These calculated values have been blurred a little, so none is exact

According to approximate HSE06, substitutional La on the Hf site directly beside a single S atom replacing O in monoclinic HfO2 (remark: La_Hf–S_O(+5) may not be converged; the host may rearrange around La_Hf–S_O(+3); the host may rearrange around La_Hf–S_O(+5); a level of La_Hf–S_O may be missing) has a +5/+3 charge-state transition energy above the VBM of 1.57 eV.